Values estimated by a neural network for materials that may not exist (not calculations):

We ran ML-DFT-r2SCAN on a (100)-oriented surface of bismuth sulfide (Bi₂S₃) [P2₁/m] and found that its ionization potential (IP) is 5.89 eV.
When a (111)-oriented surface of Be₂CaGa [Fm3̄m] is calculated with ML-DFT-r2SCAN, the work function is 2.65 eV.
When a (111)-oriented surface of beta-W-type Nb₃In is calculated with ML-DFT-r2SCAN, the surface formation energy is 2.00 J m⁻².
We ran ML-r²SCAN+rVV10 on C₉H₈MgN₂O₆ [Cc] and found that its m_h* is 11.6 m₀.
When the Tl(0001)–tetragonal zirconia-structured HfO₂(001) interface is calculated with ML-r²SCAN+rVV10 (remark: this method failed a lab check), the interfacial work of separation is 0.43 J m⁻².
We ran ML-r²SCAN with HSE06 band edges on the point defect Pb_Cd in Li₂PbCdO₄ [I4̄2m] (at the allowed chemical potentials that minimize its formation energy) (remark: further charges may be stable) and found that its energy of defect formation with the Fermi level at the gap centre is -0.51 eV.
We ran ML-DFT-r2SCAN on melt-quenched amorphous Al₉Au₁₁Ca₈₀ (remark: a learned potential made the glass) and found that its mass density ρ_m is 2.49 g/cm^3.
When migration of the B vacancy in ReTcB₄ [Pmmn] (path: the easiest) is calculated with ML-r²SCAN on a learned potential's paths, the migration barrier is 1.66 eV.
We ran ML-HSE06 + spin-orbit coupling on the In₀.₈₁₂₅Al₀.₁₈₇₅As₀.₈₁₂₅Sb₀.₁₈₇₅/Ga₀.₅Al₀.₅Sb interface grown on In₀.₁₈₇₅Al₀.₈₁₂₅As₀.₅Sb₀.₅(001) (remark: this method failed a lab check) and found that its E_v(In₀.₈₁₂₅Al₀.₁₈₇₅As₀.₈₁₂₅Sb₀.₁₈₇₅) - E_v(Al₀.₅Ga₀.₅Sb) is -0.37 eV.
When Hg(OH)Cl [P2₁2₁2₁] is calculated with ML-HSE06+D3, the estimated bandgap is 3.04 eV.
When the point defect Te_Bi in tetragonal beta-bismuth oxide (at the allowed chemical potentials that minimize its formation energy) is calculated with ML-r²SCAN with HSE06 band edges (remark: further charges may be stable), the energy of defect formation with the Fermi level at the gap centre is -0.12 eV.
When the Cd(0001)–Mo₅Si₃(101) interface is calculated with ML-r²SCAN+rVV10 (remark: this method failed a lab check), the interfacial work of separation is 2.03 J m⁻².
We ran ML-DFT-r2SCAN on Sr₃Sc₂O₅Se [P4/mmm] and found that its total (electronic + ionic) dielectric constant is 24.4.
We ran ML-DFT-r2SCAN on a (211)-oriented surface of BaFe₄Ge₃O₁₃ [Pm3̄m] (from the bulk band edges) and found that its ionization potential (IP) is 6.97 eV.
When Be(0001) on C-ended W2C(110) (ζ-Fe2N structure) is calculated with ML-r²SCAN+rVV10 (remark: this method failed a lab check), the interfacial work of separation is 2.86 J m⁻².
We ran ML-DFT-r2SCAN on the Sn–La antisite pair in La₃AuSnSe₇ [P2₁/c] (charge: 0) and found that its site-exchange energy for two neighboring atoms is 1.73 eV.